BaNbRhAs2 (I-4m2), neutral Nb vacancy, Nb-rich by ML-DFT-r2SCAN → formation energy 1.57 eV
Ag2TeOsBr4F8 (P-1) by ML-DFT-HSE06 → estimated band gap 1.53 eV
CoClF5 (P-1) by ML-PBE0 → static dielectric constant 5.21
CdB5O7F3 (Cmc21) by ML-DFT-HSE06 → estimated band gap 6.89 eV
Ag3V3K2Fr4S12 (C2/c) by ML-G0W0 with spin-orbit coupling → estimated band gap 2.77 eV
ZnRb4P2 (R-3m) by ML-r2SCAN+rVV10 → estimated band gap 1.06 eV
PtTe/1L-BiOCl by ML-r2SCAN+rVV10 → unrelaxed work of separation 0.23 J/m²
monolayer GeSe on Td-MoTe2 by ML-r2SCAN+rVV10 → unrelaxed work of separation 0.34 J/m²
Pd(110)/1L-SnO by ML-r2SCAN+rVV10 with HSE06 band edges (remark: this method failed a lab check) → electron barrier 2.19 eV
junction between KNbO3 and Ba0.5Sr0.5Hf0.25Sn0.75O3 on a (001) SrTiO3 substrate by an ML model of a dielectric-dependent hybrid+SOC (remark: this method failed a lab check) → hole barrier from the first layer into the second 0.48 eV
junction between MgSe and In0.5Al0.375Ga0.125As0.75Sb0.25 on a (001) In0.55Ga0.45As substrate by ML-HSE06+SOC (remark: this method failed a lab check) → electron barrier from the first layer into the second -0.52 eV
Th3P4(110)/AlGaAs2(100) [zincblende (110)] interface, lattice match 2 by ML-r2SCAN+rVV10 (remark: this method failed a lab check) → work of separation 1.39 J/m²